Estimates from a network trained on simulations for known or invented materials

We ran ML-DFT (r2SCAN) on the (010) surface of AsMg16S15 (Fmm2) and found that its surface energy σ is 0.7 J/m².
We ran ML-hybrid DFT (HSE06) on the (010) surface of As2Ru (Pnnm) (from the bulk band edges) and found that its ionization potential is 5.9 eV.
When Ca2Se11Zn11 (P2/c) is calculated with ML-DFT (r2SCAN), the plasma energy is 1.4 eV.
When LaCo2GeN (Cmcm) is calculated with ML-DFT (r2SCAN), the modulus of rigidity (G) is 73 GPa.